Neural-network predictions for known or invented materials.

Calculations on 84.4MgO–15.6Al2O3 glass (mol%) with ML-r²SCAN (remark: a learned potential made the glass) yield a low-frequency dielectric constant of 9.5.
Calculations on amorphous Ca16S84 with ML-r²SCAN (remark: a learned potential made the glass) yield a low-frequency dielectric constant of 7.38.
With ML-r²SCAN, we obtain for 88.9SiO2–8.9Ga2O3–2.2B2O3 glass (mol%) (remark: a learned potential made the glass) a low-frequency dielectric constant of 4.37.
Calculations on 45.3Ta2O5–25.6Bi2O3–29.1TeO2 glass (mol%) with ML-r²SCAN (remark: a learned potential made the glass) yield a low-frequency dielectric constant of 22.8.